crystal; symmetry; system; theory; remark; result
P42/m La2Pd2O5(100) on P-421m AgYTe2(100); -; -; ML-r2SCAN+rVV10; this method failed a lab check; work of separation W_sep 1.05 J/m2
melt-quenched amorphous Y–Ca–O–N (47.9 at.% Y, 1.5 at.% Ca, 5.1 at.% O and 45.5 at.% N); -; -; ML-r2SCAN+rVV10; a learned potential made the glass; Young's modulus 97 GPa
amorphous Si2Ta2O9 on AlGaAs2; -; -; ML-r2SCAN with hybrid band edges; "a learned potential made the glass; this method failed a lab check"; conduction band discontinuity (insulator minus the semiconductor) 0.75 eV
Na2CdGeS4; Pmn21; (010) face; ML-DFT (r2SCAN); -; IP 5.28 eV
melt-quenched amorphous Nb–Zr–La–Bi–O (11.3 at.% Nb, 11.3 at.% Zr, 7 at.% La, 3.7 at.% Bi and 66.8 at.% O); -; -; ML-r2SCAN+rVV10; a learned potential made the glass; Young's modulus 92 GPa
Ba2GaOF6; P21; -; ML-r2SCAN+U; without LO-TO splitting; highest-frequency Γ mode without LO–TO splitting 873 cm⁻¹
LuAsO4 (lutetium arsenate); C2/c; missing O atom (v_O); ML-hybrid DFT (HSE06); further charges may be stable; (0/-) charge transition level above the VBM 4.87 eV
melt-quenched amorphous Al–B–P–O (34.4 at.% Al, 4 at.% B, 1.2 at.% P and 60.5 at.% O); -; -; ML-DFT (r2SCAN); a learned potential made the glass; static dielectric constant ε_0 7.8
Mn2Fe5In intermetallic; I4/mmm; (001) face; ML-RPBE; -; RPBE-calculated oxygen adsorption energy ΔE_O* -0.85 eV
melt-quenched amorphous Si–La–O–N (19.7 at.% Si, 19.7 at.% La, 44.3 at.% O and 16.4 at.% N); -; -; ML-DFT (r2SCAN); a learned potential made the glass; predicted E_g including tail states 3.28 eV
La8Mg6In4Cu12Ag9Pt3; Pm; -; ML-DFT (r2SCAN); -; Drude plasma energy ħΩ_p 3.07 eV
ordered ZnS0.6Se0.4; I-4m2; Hf replacing Zn (Hf_Zn), at the defect's most favorable μ limit; ML-r2SCAN with HSE06 band edges; further charges may be stable; defect formation energy at mid-gap 1.55 eV